# Properties predicted by machine learning for real and hypothetical materials (not calculations)

With ML-r2SCAN with HSE06 band edges, we obtain for AlSb(001) with a CrP2 overlayer (remark: this method failed a lab check) a Schottky barrier height for electrons of 0.99 eV.
With ML-r²SCAN, we obtain for Ru3Ir on an a-HfO2 substrate (remark: a learned potential made the glass) an unrelaxed work of adhesion of 2.07 J/m^2.
With ML-r2SCAN+rVV10 with HSE06 band edges, we obtain for As incorporated on the Se sublattice in GeSe2 (germanium diselenide) (P2_1/c) (growth conditions giving the lowest defect formation energy) (remark: further charges may be stable) an energy of defect formation with the Fermi level at the gap centre of 0.99 eV.
Calculations on the (021) surface of Gd4ZnIn3Ga8 (Pbca) with ML-r²SCAN yield an electron work function of 3.91 eV.
Calculations on a H interstitial defect in CdCu2GeTe3Se (Cm) with an ML model of the study of a defect (r2SCAN+rVV10, against HSE06's band edges) (remark: further charges may be stable) yield an E_form (mid-gap Fermi level, growth conditions favoring the defect) of 1.71 eV.
Calculations on Na-doped Pd at 850 K with ML-r²SCAN yield a free energy of grain boundary segregation of -0.21 eV.
Calculations on Rh2AgCu5FeBe3 (P4mm) with ML-LDA yield a B0 of 193 GPa.
Calculations on a film of Fd-3m La2Zr2O7(110) on C2/m TaTe2(20-1) with ML-r2SCAN+rVV10 (remark: this method failed a lab check) yield a work of separation (WoS) of 0.31 J/m^2.
With ML-r²SCAN, we obtain for Pt2MnTi3 (Cmmm) a formation enthalpy of -0.70 eV atom⁻¹.
With ML-HSE06, we obtain for C10H22CoN4O16P4 (P-1) a high-frequency relative permittivity of 2.57.
With ML-r2SCAN with HSE06's shift, we obtain for SiBSrZrOx glass (Si:B:Sr:Zr = 54:16:17:13) (remark: a learned potential made the glass; this method failed a lab check) a predicted Tauc-plot optical bandgap of 5.98 eV.
Calculations on MgBa2O3 (C2/c) with ML-HSE06 yield a predicted electronic band gap of 5.02 eV.
Calculations on Ga4Pd2Y (Pnma) with ML-r²SCAN yield a predicted electronic band gap of 0.00 eV.
Calculations on ordered K0.5Na0.5Ag3Se2 (Immm) with ML-r²SCAN yield a mh* of 0.47 m0.
Calculations on BiY3O7 (P-1) with ML-r²SCAN yield a mh* of 3.4 m0.
With ML-r²SCAN, we obtain for Sc3YLi12P8 (P-3m1) an electron band mass of 0.51 m0.